Machine-learning estimates, not calculations

ML-predicted HSE06 gives an extra H atom between lattice sites immediately neighbouring substitutional Sr on the Zr site in HfZrO4 in Pc (an ordered alloy) (remark: shallow levels aren't counted) a +1/-1 level, VBM-referenced of 1.1 eV.